Estimates from a network trained on simulations for materials that may not exist (not simulated directly)

According to ML-r²SCAN, Rb2SrV4O12 in P4/nbm has a valence-band hole effective mass of 5.8 mₑ.
At the ML-r2SCAN+rVV10 level, Ca2IBr3 in P-3m1 shows a valence-band hole effective mass of 1.42 mₑ.
According to ML-r²SCAN, LiGa4CuSnS9 in P2 has a valence-band hole effective mass of 2.16 mₑ.
According to ML-r2SCAN+rVV10, C18H16F2 in C2 has a valence-band hole effective mass of 6.6 mₑ.
According to ML-r2SCAN+rVV10, without spin-orbit coupling, averaged at 300 K, over all directions, AgAlTeO in Cc has an average hole effective mass of 0.63 mₑ.
According to ML-r2SCAN+rVV10, C2H4N2O4 in P-1 has a valence-band hole effective mass of 8.2 mₑ.
According to ML-r²SCAN, CaZn3S4 in Pmn21 has a valence-band hole effective mass of 1.62 mₑ.
At the ML-r2SCAN+rVV10 level, C13H12Cl2O5 in P21 shows a valence-band hole effective mass of 10.4 mₑ.
At the ML-r2SCAN+U level, Na2Mn(SeO4)2·2H2O in P21/c shows a valence-band hole effective mass of 19.5 mₑ.
According to ML-r2SCAN+rVV10, Rb2TlSbRuCl10 in P1 has a valence-band hole effective mass of 13.6 mₑ.
According to ML-r2SCAN+U, V3Mn3(TeO6)(PO4)2 in P321 has a valence-band hole effective mass of 11.3 mₑ.
According to ML-r²SCAN, CsCaCr(CN)6 in F-43m has a valence-band hole effective mass of 9.4 mₑ.